triclinic HfNPZn [P1] | ML-r2SCANh | static dielectric constant: 19.5
LaAs3O8 [C2/m] | ML-PBEsol+U | static dielectric constant: 12.2
orthorhombic CaO3Si [Cmcm] | ML-r2SCAN | static dielectric constant: 13.9
triclinic ClO3 [P-1] | ML-r2SCAN and r2SCAN+rVV10 | static dielectric constant: 5.30
orthorhombic AlCoF10Fe2 [Pna21] | ML-r2SCAN+U, with HSE06's ε∞ | static dielectric constant: 6.43
orthorhombic BaGa2O4 [Fddd] | ML-r2SCANh | static dielectric constant: 10.0
monoclinic O16Si7 [Cc] | ML-r2SCAN and r2SCAN+rVV10 | static dielectric constant: 4.32
orthorhombic AlCu2InS4 [P212121] | ML-r2SCAN | static dielectric constant: 9.5
triclinic Ca12Hf3NbO20 [P1] | ML-r2SCANh | static dielectric constant: 14.5
rhombohedral Ba3N2O12Si6 [R-3] | ML-r2SCAN | static dielectric constant: 9.0
YCu3(OH)6I3 [P-3m1] | ML-r2SCAN and HSE06 | static dielectric constant: 10.5
monoclinic InNbO6Sr2 [C2/m] | ML-r2SCAN | static dielectric constant: 28.0
monoclinic N3SeZn [C2/c] | ML-r2SCAN+U+rVV10 and HSE06 | static dielectric constant: 7.6
orthorhombic CaLaLiS2Se [Cmcm] | ML-r2SCAN and r2SCAN+rVV10 | static dielectric constant: 14.0
AsCrTiO6 [P42nm] | ML-r2SCAN+U and HSE06 | static dielectric constant: 20.1
triclinic C11H11NO4S [P-1] | ML-r2SCAN and HSE06 | static dielectric constant: 3.91